These calculated values have been blurred a little, so none is exact.

With the approximate r2SCAN with HSE06 band edges functional, the ΦBn for V2AlC deposited on Si (110) (remark: this method failed its lab check) works out to 0.62 eV.
For a system consisting of LaSe deposited on AlN (0001) (remark: this method failed its lab check), the approximate r2SCAN with HSE06 band edges ΦBn is about 0.67 eV.
[approximate r2SCAN with HSE06 band edges] The ΦBn for Au2Ga on BeTe(110) (remark: this method failed its lab check) is 1.9 eV.
The ΦBn that approximate r2SCAN with HSE06 band edges assigns to CaSi2 deposited on O-terminated diamond (111) (remark: this method failed its lab check) is about 2.50 eV.
For a system consisting of GdSi on 3C-SiC(001) (remark: this method failed its lab check; 4f levels left out), the approximate r2SCAN with HSE06 band edges ΦBn is about 0.7 eV.
Within the approximate r2SCAN with HSE06 band edges approximation, the ΦBn for CuS2 deposited on GaN (10-10) (remark: this method failed its lab check) takes the value about 1.1 eV.
Result for Ti2Ga deposited on Ge (100) (remark: this method failed its lab check), approximate r2SCAN with HSE06 band edges level, ΦBn: about 0.35 eV.
With approximate r2SCAN with HSE06 band edges, the ΦBn for W deposited on CdZnTe2 (001) (remark: this method failed a lab check: a barrier's change between two contacts on one III–V crystal; this method failed a lab check: a barrier's change between two nitrides or other such compounds on Si or Ge) is about 0.68 eV.
The table lists the approximate r2SCAN+rVV10 with HSE06 band edges ΦBn for the Zr-ended SrZrO3 (101)–Ta (110) interface as about 1.8 eV.
Property: ΦBn; system: YIr2 (100) (Fd-3m) deposited on CoAsS (010) (Pca2_1) (remark: this method failed a lab check: a barrier's change between two metals on one substrate); approximate r2SCAN+rVV10 with HSE06 band edges value: 1.04 eV.
In the approximate r2SCAN with hybrid band edges description of a-Ti0.9Zr0.1O1.71N0.19/SiGe (remark: a learned potential made the glass; this method failed its lab check), the conduction band discontinuity ΔEc (positive if higher in Ti0.9Zr0.1O1.71N0.19) is about 0.2 eV.
If approximate r2SCAN+rVV10 with HSE06 band edges is used for Tc (10-11) (P6_3/mmc) deposited on Cu3PSe4 (010) (Pmn2_1) (remark: this method failed a lab check: a barrier's change between two metals on one substrate), the resulting ΦBn is about 0.56 eV.
In this work, the ΦBn for YIn on GaN(10-10) (remark: this method failed its lab check) at the approximate r2SCAN with HSE06 band edges level is about 0.4 eV.
For the ΦBn for OsO2 on c-BN(001) (remark: this method failed its lab check), the approximate r2SCAN with HSE06 band edges value is 3.06 eV.
We report the approximate r2SCAN with hybrid band edges conduction band discontinuity ΔEc (positive if higher in Al1O1.29N0.14) for a-AlO1.29N0.14/3C-SiC (remark: a learned potential made the glass; this method failed its lab check) as about 2.80 eV.
The ΦBn for Ir deposited on 4H-SiC (000-1) (remark: this method failed its lab check), according to approximate r2SCAN with HSE06 band edges, is 1.13 eV.
